Estimates, from a fitted model

Columns: ML-estimated band gap [electron volts]; ML-estimated thermal conductivity k [W/(m K)]
Li$_{2}$MnGe$_{4}$Te$_{8}$S$_{2}$ | 0.97 0.86
NO$_{3}$ | 3.48 3.27
KInZnSe3 | 2.37 1.12
ZnAgAsS$_{4}$ | 2.11 0.92
LaPb$_{6}$S$_{7}$Br | 1.32 0.52
MgAg$_{2}$Sn$_{3}$Se$_{3}$S$_{5}$ | 1.41 0.73
potassium cesium manganese selenide (K$_{1.88}$Cs$_{0.12}$MnSe$_{2}$) | 2.64 1.25
Si2TeH6 | 3.99 4.39